Estimates for ideal, clean interfaces

K2HgO2 (110) [I4/mmm] with a Ni2Ge (001) [Pnma] overlayer | ML-predicted r²SCAN+rVV10 (remark: this method failed a lab check: work of separation) | separation work: 1.31 J m-2
HfC (100) [Fm-3m] with a WTe2 (001) [Pmn2_1] overlayer | ML-predicted r²SCAN+rVV10 | separation work: 0.57 J m-2
ZrW2 (110) [Fd-3m] with a Ti2GaC (10-10) [P6_3/mmc] overlayer | ML-predicted r²SCAN+rVV10 | separation work: 3.75 J m-2
Pmn21 Cu2MgSiS4(110) on Pna21 ZnSiN2(100) | ML-predicted r²SCAN+rVV10 | separation work: 0.79 J m-2
Pd(111) on Pd2Si(11−21) (Fe2P structure) | ML-predicted r²SCAN+rVV10 (remark: this method has passed no lab check, and failed one on pairs that react) | ideal work of separation (W_sep): 3.85 J m-2
YSi (010) [Cmcm] with a V2GaC (0001) [P6_3/mmc] overlayer | ML-predicted r²SCAN+rVV10 | separation work: 2.8 J m-2
P-3m1 ZrTe2(0001) on Fm-3m Pd(110) | ML-predicted r²SCAN+rVV10 | separation work: 1.66 J m-2
I4/mcm W5Si3(101) on Fm-3m Rb2S(111) | ML-predicted r²SCAN+rVV10 (remark: this method failed a lab check: work of separation) | separation work: 0.74 J m-2
Be (0001)/TaN (10−11) (ε-TaN structure) interface | ML-predicted r²SCAN+rVV10 (remark: this method has passed no lab check, and failed one on pairs that react) | ideal work of separation (W_sep): 3.15 J m-2
NiGe (001) [Pnma] with an Ir (110) [Fm-3m] overlayer | ML-predicted r²SCAN+rVV10 | separation work: 3.95 J m-2
ScRh3 (100) [Pm-3m] with a Nb3Sn (111) [Pm-3n] overlayer | ML-predicted r²SCAN+rVV10 | separation work: 5.01 J m-2
Nb (110) [Im-3m] with a FeRh (110) [Pm-3m] overlayer | ML-predicted r²SCAN+rVV10 | separation work: 4.15 J m-2
Pt (111) [Fm-3m] with a ThSe (100) [Fm-3m] overlayer | ML-predicted r²SCAN+rVV10 | separation work: 3.9 J m-2
Fd-3m LuRh2(110) on I-42d CuBSe2(101) | ML-predicted r²SCAN+rVV10 (remark: this method failed a lab check: work of separation) | separation work: 2.37 J m-2
Pd2Si (11-21) [P-62m] with a ThTe (111) [Pm-3m] overlayer | ML-predicted r²SCAN+rVV10 | separation work: 2.62 J m-2
In2Si2O7 (010) [C2/m] with a FePt (101) [P4/mmm] overlayer | ML-predicted r²SCAN+rVV10 (remark: this method failed a lab check: work of separation) | separation work: 1.33 J m-2
RbI (110) [Fm-3m] with a HfRu (110) [Pm-3m] overlayer | ML-predicted r²SCAN+rVV10 (remark: this method failed a lab check: work of separation) | separation work: 0.48 J m-2
P42/mnm MoO2(001) on Fm-3m MgS(100) | ML-predicted r²SCAN+rVV10 (remark: this method failed a lab check: work of separation) | separation work: 0.8 J m-2
PbTi3O7 (001) [P2_1/m] with a NbGa3 (001) [I4/mmm] overlayer | ML-predicted r²SCAN+rVV10 (remark: this method failed a lab check: work of separation) | separation work: 1.51 J m-2
Ag2BaSnS4 (001) [I222] with a CdS (11-20) [P6_3mc] overlayer | ML-predicted r²SCAN+rVV10 | separation work: 0.7 J m-2
P63/mmc Hf(0001) on F-43m GaN(110) | ML-predicted r²SCAN+rVV10 (remark: this method failed a lab check: work of separation) | separation work: 3.61 J m-2
PbF2 (110) [Fm-3m] with a CuS2 (110) [Pa-3] overlayer | ML-predicted r²SCAN+rVV10 (remark: this method failed a lab check: work of separation) | separation work: 0.47 J m-2
Fm-3m K2Te(111) on Fm-3m Ba2MgWO6(111) | ML-predicted r²SCAN+rVV10 | separation work: 0.89 J m-2
Fm-3m Mg2Si(111) on P-3m1 Pr2O2S(0001) | ML-predicted r²SCAN+rVV10 | separation work: 0.86 J m-2